Estimated by a model fitted to DFT

cubic Mo (110)/tetragonal TiSb2 (110) | ML-predicted r2SCAN+rVV10 | work of separation per unit area: 3.39 J m⁻²
tetragonal Gd2BiO2 (001)/tetragonal Nb5Se4 (110) | ML-predicted r2SCAN+rVV10 | work of separation per unit area: 2.05 J m⁻²
I4/mmm Pt2Si(101) on Fm-3m LaSb(100) | ML-predicted r2SCAN+rVV10 | work of separation per unit area: 1.97 J m⁻²
tetragonal W5Si3 (110)/cubic RbBr (110) | ML-predicted r2SCAN+rVV10 (remark: this method failed a lab check: work of separation) | work of separation per unit area: 0.59 J m⁻²
tetragonal FeNi (001)/orthorhombic Y4C5 (100) | ML-predicted r2SCAN+rVV10 | work of separation per unit area: 1.76 J m⁻²
orthorhombic PdSi (011)/monoclinic ZnWO4 (110) | ML-predicted r2SCAN+rVV10 (remark: this method failed a lab check: work of separation) | work of separation per unit area: 1.99 J m⁻²
rhombohedral RbHoS2 (0001)/tetragonal K2PdCl4 (100) | ML-predicted r2SCAN+rVV10 | work of separation per unit area: 0.75 J m⁻²
tetragonal MnIr (112)/rhombohedral BiAlO3 (11-20) | ML-predicted r2SCAN+rVV10 (remark: this method failed a lab check: work of separation) | work of separation per unit area: 2.52 J m⁻²
hexagonal ScB2 (10-11)/cubic TmAu (110) | ML-predicted r2SCAN+rVV10 | work of separation per unit area: 2.53 J m⁻²
tetragonal AgYTe2 (001)/tetragonal CaMoO4 (001) | ML-predicted r2SCAN+rVV10 | work of separation per unit area: 0.81 J m⁻²
cubic LuMg (100)/orthorhombic ZrSi2 (021) | ML-predicted r2SCAN+rVV10 | work of separation per unit area: 2.94 J m⁻²
I4/mmm Ca4Sb2O(001) on P212121 BaSiO3(001) | ML-predicted r2SCAN+rVV10 | work of separation per unit area: 0.97 J m⁻²
rhombohedral Ni3S2 (10-11)/tetragonal NbAs (103) | ML-predicted r2SCAN+rVV10 | work of separation per unit area: 1.29 J m⁻²
cubic TaN (100)/cubic Ca (110) | ML-predicted r2SCAN+rVV10 | work of separation per unit area: 1.47 J m⁻²
Pnma Ru4Si3(001) on P4/mbm Nb3B2(100) | ML-predicted r2SCAN+rVV10 | work of separation per unit area: 4.86 J m⁻²
tetragonal MoB (001)/orthorhombic Nb2B3 (111) | ML-predicted r2SCAN+rVV10 | work of separation per unit area: 4.1 J m⁻²
F-43m ZnSe(110) on I-43d Sc4C3(110) | ML-predicted r2SCAN+rVV10 | work of separation per unit area: 1.84 J m⁻²
P-3m1 La2O2Se(01-11) on Pm-3m SrZrO3(100) | ML-predicted r2SCAN+rVV10 | work of separation per unit area: 1.49 J m⁻²
Pt3Sn(111) on ZnO(10−10) (wurtzite structure) | ML-predicted r2SCAN+rVV10 (remark: this method failed a lab check: a work of adhesion's change between two substrates) | interface separation energy: 1.43 J m⁻²
P63/mmc Ti2GaC(10-10) on Fd-3m LuIr2(110) | ML-predicted r2SCAN+rVV10 | work of separation per unit area: 3.43 J m⁻²
trigonal ZrTe2 (0001)/cubic MgCu2 (110) | ML-predicted r2SCAN+rVV10 | work of separation per unit area: 1.31 J m⁻²
P2/c YTaO4(001) on R-3c NaNO3(10-14) | ML-predicted r2SCAN+rVV10 | work of separation per unit area: 0.71 J m⁻²
tetragonal ZrAl3 (101)/cubic Mo (110) | ML-predicted r2SCAN+rVV10 | work of separation per unit area: 4.03 J m⁻²
Fd-3m LaRh2(100) on Immm RbO(011) | ML-predicted r2SCAN+rVV10 (remark: this method failed a lab check: work of separation) | work of separation per unit area: 0.76 J m⁻²
Fm-3m SrSe(100) on Fm-3m CaS(100) | ML-predicted r2SCAN+rVV10 | work of separation per unit area: 0.4 J m⁻²
cubic YRh2 (110)/tetragonal Pa (110) | ML-predicted r2SCAN+rVV10 | work of separation per unit area: 4.84 J m⁻²
tetragonal NbP (001)/cubic LuN (100) | ML-predicted r2SCAN+rVV10 (remark: this method failed a lab check: work of separation) | work of separation per unit area: 4.2 J m⁻²
orthorhombic AlGaN2 (100) [wurtzite (11-20)]/hexagonal CaP (10-10) | ML-predicted r2SCAN+rVV10 | work of separation per unit area: 1.56 J m⁻²
cubic FeCo (110)/orthorhombic FeAl6 (001) | ML-predicted r2SCAN+rVV10 | work of separation per unit area: 4.1 J m⁻²
C2/m Pt3Si(11-1) on R-3 CrBr3(0001) | ML-predicted r2SCAN+rVV10 (remark: this method failed a lab check: work of separation) | work of separation per unit area: 0.46 J m⁻²
Mg(0001) on AlF3(11−20) (rhombohedral trifluoride structure) | ML-predicted r2SCAN+rVV10 (remark: this method failed a lab check: a work of adhesion's change between two substrates) | interface separation energy: 0.44 J m⁻²
TiAl-terminated Ti3AlN (111)/V (110) interface | ML-predicted r2SCAN+rVV10 (remark: this method has passed no lab check, and failed one on pairs that react) | interface separation energy: 4.95 J m⁻²